Estimated by a model fitted to DFT

Q: What does ML-estimated HSE give for a complex of a C dopant on an O site and Ni in an interstitial position (C_O–Ni_i) in β-gallium oxide (C2/m, No. 12) (remark: shallow levels aren't counted)?
A: The transition level above valence band (+4/+2) is 1.58 eV.